Estimates from a network trained on simulations for materials that may not exist:

ML-r²SCAN with HSE06 band edges run on Rh2Ge on an AlN(000-1) substrate (remark: this method failed a lab check) finished: n-type Schottky barrier height = 3.28 eV
ML-r²SCAN+rVV10 run on La-Fe-Bi-Ru compound La6Fe3Bi2Ru9 (P4/mmm, tetragonal) finished: elastic shear modulus = 38.0 GPa